Estimates from a network trained on simulations for possibly hypothetical materials (not first-principles results)

- film of rhombohedral BaGeF6 (01-12) on monoclinic Ga2O3 (100): ML-r2SCAN+rVV10 with HSE06 band edges band offset VBM(BaGeF6) − VBM(Ga2O3) -2.7 eV
- film of orthorhombic KCuO2 (010) on rhombohedral Ba2NF (01-12), fit 2: ML-r2SCAN+rVV10 with HSE06 band edges band offset VBM(KCuO2) − VBM(Ba2NF) -2.1 eV
- film of trigonal BaMg2Bi2 (0001) on antiferroelectric PbZrO3 (100): ML-r2SCAN+rVV10 with HSE06 band edges band offset VBM(BaMg2Bi2) − VBM(PbZrO3) 2.3 eV
- film of B3 BeTe (100) on orthorhombic Sr2In2O5 (100): ML-r2SCAN+rVV10 with HSE06 band edges band offset VBM(BeTe) − VBM(Sr2In2O5) 1.0 eV